Crystal & Space group & Method & Result \\
\hline
Ta3Mo3B4 & Amm2 & ML-DFT-r2SCAN & elastic constant (C13) 182 GPa \\
TaCu2B4 & Immm & ML-DFT-r2SCAN & permittivity at 633 nm (ε2) 19.2 \\
Y₂PdAg₈ intermetallic & P6̄2m & ML-DFT-r2SCAN & sunlight absorbed by an opaque piece 34.3 % \\
Ba3CeCrS6 & R-3c & ML-r2SCAN+rVV10 shifted to the HSE06 gap & refractive index at 589 nm (across c) 2.35 \\
Ag₃Zn₅ intermetallic & Cmmm & ML-DFT-r2SCAN & absorption of a small sphere in water (400 to 700 nm) 12.3 μm²/μm³ \\
YbRhCl₆ (ytterbium rhodium chloride) & Fm3̄m & ML-r2SCAN shifted to the HSE06 gap & Abbe number 9.2 \\
Bi1 Ge3 K2 Zn4 & P4̄m2 & ML-DFT-r2SCAN & colour CIELAB (L*) 74.1 \\
Yb₂Y₂AlIn₁₀ intermetallic & I4/mmm & ML-DFT-r2SCAN & reflectance (633 nm) 69.0 % \\
In₃Au₄Fe₄ intermetallic & Immm & ML-DFT-r2SCAN & longitudinal sound speed 3.56 km/s \\
ordered K₀.₅Na₀.₅Hf₂Ga₇N₁₀ & P2₁/c & ML-r2SCAN shifted to the HSE06 gap & refractive index at 589 nm 2.37 \\
Cu1 Hf1 O6 S1 & C2/c & ML-DFT-r2SCAN & magnetic moment 0.001 μB per atom \\
Sc₄Al₇Cu₂Ge₂ (scandium aluminum copper germanide) & P4/mmm & ML-DFT-r2SCAN & highest plasma frequency 4.09 eV \\